Machine-learning estimates for possibly hypothetical materials

CuSe2 in Cmm2; ML-r2SCAN meta-GGA; compression modulus 63 GPa
Rh2O3(II)-type diindium trioxide(001) surface, from the bulk band edges; ML-r2SCAN meta-GGA; IP 7.08 eV
a-InSbSe (atomic ratio In:Sb:Se = 13:26:61); ML-r2SCAN+rVV10 (remark: a learned potential made the glass); formation energy E_f -0.31 eV per atom
a-B25.7Al17.9O38.3N18; ML-r2SCAN meta-GGA (remark: a learned potential made the glass); static dielectric constant 6.37
AgBCa8Ir2Zn4 in Cmcm; ML-HSE06 hybrid DFT; predicted bandgap 0.00 eV
caesium hexafluoroantimonate in R-3; ML-r2SCAN meta-GGA; average electron effective mass 0.84 m_e
CNiTi in P-62m; ML-r2SCAN meta-GGA; predicted bandgap 0.00 eV
Ga2TiBr8 in C2/c; ML-r2SCAN+U+rVV10 (remark: without LO-TO splitting); top zone-centre optical mode 308 cm⁻¹
AlBiO6Sr2 in I4/m; ML-HSE06 hybrid DFT; ε_inf 4.24
Nb2Te3 in P63/mmc; ML-r2SCAN+rVV10; compression modulus 50.3 GPa
Na2CoPt3Si4 in P-4m2; ML-r2SCAN meta-GGA; bare plasma frequency ωpl 3.70 eV
amorphous Ga0.6Si0.4N1.13/GaN stack; ML-r2SCAN with hybrid band edges (remark: a learned potential made the glass; this method failed a lab check); conduction band offset (barrier for electrons) 0.85 eV
Al2Ti3Ge3 in P63/mcm, (0001) surface; ML-r2SCAN meta-GGA; electron work function 4.18 eV
Be2MnTe3 in P3m1; ML-r2SCAN+rVV10; hole effective mass 0.67 m_e
CrNa3O4 in Pmn21; ML-PBE0; ε_inf 2.54
BaCaMgSb2 in Cmc21, Ca and Ba on each other's sites, charge: 0; ML-r2SCAN+rVV10; close anti-site pair energy 0.59 eV
CaLaMo2O8 in I-4; ML-r2SCAN+U (remark: without LO-TO splitting); top zone-centre optical mode 864 cm⁻¹
Al3Hf3NiRh4Zn4 in P4bm; ML-r2SCAN meta-GGA; bare plasma frequency ωpl 3.42 eV
Co2MoZn in I4/mmm; ML-r2SCAN meta-GGA; resistivity ρ at 300 K 26.6 μΩ cm
junction between GaAs and InxAl1−xP (x = 0.1875) on GaAs0.625P0.375(110); ML-HSE06 with spin–orbit coupling (remark: this method failed a lab check); barrier height for electrons going from GaAs to In0.1875Al0.8125P -0.22 eV
CaMg3N4Si in I41/a, chromium replacing magnesium (Cr_Mg); ML-HSE06 hybrid DFT (remark: further charges may be stable); (+/0) level relative to the valence band maximum 2.17 eV
interface between TaB and BP(110); ML-r2SCAN meta-GGA; interface energy 2.50 J/m^2
Cu5I2O12Se4 in P21/c; ML-r2SCAN meta-GGA; average electron effective mass 7.3 m_e
a-ZrNbSe (atomic ratio Zr:Nb:Se = 17:5:78); ML-r2SCAN+rVV10 (remark: a learned potential made the glass); elastic modulus 23.6 GPa